Crystal & Space group & Case & Method & Remark & Result \\
\hline
GeO(SO$_{4}$) & P4/n & (0 0 1) face & ML-r²SCAN+U+rVV10 & - & surface energy 0.37 J/m² \\
ZrI$_{2}$ & P2$_{1}$/m & Te substituting for I & ML-r²SCAN+rVV10 with HSE06 band edges & further charges may be stable & transition level above valence band (0/-1) 0.45 eV \\